Estimated by a model fitted to DFT

The nearest-neighbour pair of the Mg_Si substitutional defect and an interstitial Cl atom in 4H-SiC was studied in ML-predicted HSE06, where its binding energy (positive if they attract) (Mg_Si(0) + Cl_i(+1) → Mg_Si–Cl_i(+1)) equals 1.4 eV.
Within ML-predicted HSE06, one Fe atom in an interstitial position with the Mg_Al substitutional defect as its nearest neighbour in α-Al2O3 is found to have a fixed-charge binding energy for Mg_Al(-1) + Fe_i(+3) → Mg_Al–Fe_i(+2) of 1.68 eV.